Properties predicted by machine learning for real and hypothetical materials (not first-principles results)

When amorphous Sr52K28Sn20 oxide is calculated with ML-DFT-r2SCAN (remark: a learned potential made the glass), the static dielectric constant is 12.4. When WRh4 (R-3m, rhombohedral) is calculated with ML-DFT-r2SCAN, the formation energy is -0.14 eV per atom.